Estimated by a model fitted to DFT

film of orthorhombic Bi2S3(100) on orthorhombic LaGaO3(001)
functional: ML-predicted r²SCAN+rVV10
work of separation W_sep: 0.73 J/m²

film of orthorhombic In4Te3(010) on orthorhombic Rb2ZnCl4(010)
functional: ML-predicted r²SCAN+rVV10
work of separation W_sep: 0.21 J/m²

film of orthorhombic HfSi2(001) on trigonal Ta2N(11-2-1)
functional: ML-predicted r²SCAN+rVV10
work of separation W_sep: 4.06 J/m²

film of cubic Co(110) on rhombohedral RbLuSe2(10-14)
functional: ML-predicted r²SCAN+rVV10
remark: this method failed a lab check: work of separation
work of separation W_sep: 1.01 J/m²

film of orthorhombic LaScO3(001) on cubic K2SiF6(110)
functional: ML-predicted r²SCAN+rVV10
work of separation W_sep: 0.59 J/m²

film of tetragonal CoPt(100) on monoclinic Ta6S(10-1)
functional: ML-predicted r²SCAN+rVV10
work of separation W_sep: 4.54 J/m²

Hf(0001)–α-MoB-structured WB(110) interface
functional: ML-predicted r²SCAN+rVV10
remark: this method has passed no lab check, and failed one on pairs that react
work of separation W_sep: 4.81 J/m²

film of cubic ScRh3(110) on cubic Al(111)
functional: ML-predicted r²SCAN+rVV10
work of separation W_sep: 4.95 J/m²

film of tetragonal Nb5Te4(100) on tetragonal Hf3Ge2(110)
functional: ML-predicted r²SCAN+rVV10
work of separation W_sep: 2.44 J/m²

film of GaSe(0001) [P-6m2] on cubic RbBr(110)
functional: ML-predicted r²SCAN+rVV10
work of separation W_sep: 0.18 J/m²

Cmcm CaAg(111) on Fddd TiSi2(111)
functional: ML-predicted r²SCAN+rVV10
work of separation W_sep: 1.84 J/m²

film of orthorhombic BiTi8O7(010) on cubic SrS(100)
functional: ML-predicted r²SCAN+rVV10
remark: this method failed a lab check: work of separation
work of separation W_sep: 0.69 J/m²